Estimated by a model fitted to DFT

Compound & Functional & Remark & Work of separation [J/m²] \\
\hline
hexagonal Tm(0001)/W(111) [Im3̄m] interface & ML-r2SCAN+rVV10 & - & 4.01 \\
Ca(001)/NbSi₂(0001) (C40 type) & ML-r2SCAN+rVV10 & this method has passed no lab check, and failed one on pairs that react & 1.93 \\
cubic TlCl(100)/trigonal Ag₂BaS₂(0001) interface & ML-r2SCAN+rVV10 & - & 0.46 \\
cubic Li₃Sb(111)/trigonal Mg₄Nb₂O₉(0001) interface & ML-r2SCAN+rVV10 & - & 1.25 \\
cubic YRh₂(100)/orthorhombic ZrO₂(100) interface & ML-r2SCAN+rVV10 & this method failed a lab check: work of separation & 2.2 \\
cubic TmIn₃(110)/cubic ScPt(110) interface & ML-r2SCAN+rVV10 & - & 2.3 \\
hexagonal VB₂(101̄1)/orthorhombic YGe(001) interface & ML-r2SCAN+rVV10 & - & 2.51 \\
cubic LaMg₃(100)/monoclinic ZrTe₃(001) interface & ML-r2SCAN+rVV10 & - & 1.6 \\